CuZn(110) on top of rutile-type TiO2(101) by ML-r2SCAN+rVV10 (remark: this method failed a lab check) → W_sep 0.89 J m⁻²
MoVNaO6 [#8] by ML-DD-r2SCANH with spin-orbit coupling → estimated E_gap 4.80 eV
Ho2SrTe3 [#164] by ML-DFT-HSE06 (remark: 4f levels left out) → estimated E_gap 0.00 eV
GeOF2 [#29], Ga at the Ge position by ML-r2SCAN+rVV10 with HSE06 band edges (remark: further charges may be stable) → charge-state transition level (0/1−) referenced to the VBM 2.71 eV
CdBr2(0001) [P63mc] on Si(100) [Fd-3m] by ML-r2SCAN+rVV10 with HSE06 band edges → VBO (film − the substrate) -2.84 eV
AuGa2 on Si(111) by ML-r2SCAN with HSE06 band edges (remark: this method failed a lab check) → Schottky barrier to the conduction band 0.74 eV
Mg7Ti7SnF44 [P1] by ML-r2SCAN and HSE06 → high-frequency dielectric constant 2.23
(010) BaBON surface [#14], from the bulk band edges by ML-DFT-HSE06 → E_vac − E_VBM 4.10 eV
BaO [#225], Ca at the Ba position, growth conditions giving the lowest defect formation energy by ML-r2SCAN with HSE06 band edges (remark: further charges may be stable) → E_form (EF at midgap) 0.34 eV
Li2BeSi4GeSe10 [I-4], Se on Li's site, in the growth that favours it most by ML-r2SCAN with HSE06 band edges (remark: further charges may be stable) → E_form (EF at midgap) 1.18 eV
C2/c LiTa3O8(110) on F-43m TiCoSb(110), fit 2 by ML-r2SCAN+rVV10 (remark: this method failed a lab check) → W_sep 1.34 J m⁻²
SnZnNaSb [#4], T/K = 300 by ML-r2SCAN+rVV10 → isotopically pure lattice thermal conductivity 1.29 W m-1 K-1
HgCd2Se3 [#44] by ML-DFT-r2SCAN → ε∞ (r2SCAN) 8.4
a-S34Ge33Se33 by ML-r2SCAN+rVV10 (remark: a learned potential made the glass) → formation energy per atom (E_form) -0.24 eV per atom
Au7Al4S10 [I41/amd] by ML-DFT-r2SCAN → E_f -0.57 eV per atom
PtGa2O4 [#33] by ML-DFT-HSE06 → high-frequency dielectric constant 4.50